At the ML-r²SCAN with HSE06 band edges level, ZnO(0001) covered by VIr (remark: this method failed a lab check) shows an electron barrier of -0.42 eV.
At the ML-r²SCAN with HSE06 band edges level, CdTe(001) covered by Zr₂Ni (remark: this method failed a lab check) shows an electron barrier of 0.38 eV.